Learned estimates of DFT results (not calculations)

According to ML-r2SCAN meta-GGA, cubic KAl5S8 (F-43m, #216) has a bulk modulus K of 78 GPa.

According to ML-r2SCAN meta-GGA, MgPa2O6 (P-1) has a bulk modulus K of 167 GPa.

At the ML-r2SCAN meta-GGA level, KAg3Bi2 (Cmcm) shows a bulk modulus K of 40 GPa.

According to ML-r2SCAN meta-GGA, YSc2TlSi2S10 (P-1) has a bulk modulus K of 34 GPa.